# Neural-network predictions for known or invented materials

formula & space group & functional & index of refraction along c at a wavelength of 589 nm \\
\hline
rhombohedral Ba$_2$BiTaO$_6$ & - & ML-r²SCAN shifted to the HSE06 gap + SOC & 2.35 \\
PrPO$_4$ & P6$_2$22, hexagonal & ML-r²SCAN shifted to the HSE06 gap & 1.70 \\
KAgSe & Pmn2$_1$, orthorhombic & ML-r²SCAN shifted to the HSE06 gap & 2.45 \\
C7H4Au3O5P & P21/c & ML-r²SCAN+rVV10 shifted to the HSE06 gap & 2.10 \\
CH3Br3Sn & Pnma & ML-r²SCAN+rVV10 shifted to the HSE06 gap & 1.90 \\
RbNd$_3$Co$_2$O$_9$ & P321, trigonal & ML-r²SCAN+U shifted to the HSE06 gap & 2.58 \\
PdYAsO$_6$ & P$\bar{3}$1c, trigonal & ML-r²SCAN shifted to the HSE06 gap & 2.22 \\
NaGeON & Pca2$_1$, orthorhombic & ML-r²SCAN shifted to the HSE06 gap & 1.85 \\
SrMg$_2$Ag$_6$Hg$_3$F$_{24}$ & C2/m, monoclinic & ML-r²SCAN shifted to the HSE06 gap & 1.96 \\
PuNp$_2$H$_9$ & Immm, orthorhombic & ML-r²SCAN shifted to the HSE06 gap & 3.22 \\
hexagonal SnAgY3O7 & P63, No. 173 & ML-r²SCAN shifted to the HSE06 gap & 2.04 \\
LiFeSiO$_4$ & R3, rhombohedral & ML-r²SCAN+U shifted to the HSE06 gap & 1.74 \\
CsSc(SeO$_3$)(SeO$_4$) & R$\bar{3}$m, rhombohedral & ML-r²SCAN shifted to the HSE06 gap & 1.72 \\
Na8La3Np2Sc3Te16 & R-3m & ML-r²SCAN shifted to the HSE06 gap & 2.86 \\
PdFeSbF$_6$ & P3, trigonal & ML-r²SCAN+U+rVV10 shifted to the HSE06 gap & 1.89 \\
K$_3$NaZr$_3$Sn$_7$O$_{15}$ & P312, trigonal & ML-r²SCAN shifted to the HSE06 gap & 2.18 \\
LiSH & R3m, rhombohedral & ML-r²SCAN+rVV10 shifted to the HSE06 gap & 1.78 \\
CaCrRe2SiO12 & Cmc21 & ML-r²SCAN+U+rVV10 shifted to the HSE06 gap & 2.06 \\
CsPWO$_6$ & Imma, orthorhombic & ML-r²SCAN shifted to the HSE06 gap & 2.10 \\
monoclinic UTl3Te4 & P2/c, No. 13 & ML-r²SCAN shifted to the HSE06 gap + SOC & 3.27 \\
SrIrTeO6 & P312 & ML-r²SCAN shifted to the HSE06 gap & 1.91 \\
Na$_2$Zr(BO$_3$)$_2$ & R$\bar{3}$m, rhombohedral & ML-r²SCAN+rVV10 shifted to the HSE06 gap & 1.66 \\
NaCo2Ge3S6 & Pnma & ML-r²SCAN shifted to the HSE06 gap & 3.35 \\
ScAgP2Se6 & P3 & ML-r²SCAN+rVV10 shifted to the HSE06 gap & 2.70 \\
Tl$_2$Ti$_5$O$_{11}$ & P2$_1$/m, monoclinic & ML-r²SCAN shifted to the HSE06 gap & 2.30 \\
LiCa$_3$UO$_6$ & R$\bar{3}$c, rhombohedral & ML-r²SCAN shifted to the HSE06 gap & 1.95 \\
LiLa(CN$_2$)$_2$ & P3, trigonal & ML-r²SCAN shifted to the HSE06 gap & 2.08 \\
Bi$_2$ZnSnO$_6$ & R3, rhombohedral & ML-r²SCAN+U shifted to the HSE06 gap & 2.29 \\
Ra$_2$MnI$_6$ & P$\bar{3}$1m, trigonal & ML-r²SCAN+U+rVV10 shifted to the HSE06 gap & 2.03 \\
Ni$_3$Bi$_6$PO$_{13}$ & P2$_1$/c, monoclinic & ML-r²SCAN+rVV10 shifted to the HSE06 gap & 2.50 \\
Sr5SnGe4Te5S6 & Cmc21 & ML-r²SCAN shifted to the HSE06 gap + SOC & 3.50 \\
TlCoCl3 & Pnma & ML-r²SCAN+U shifted to the HSE06 gap & 2.04 \\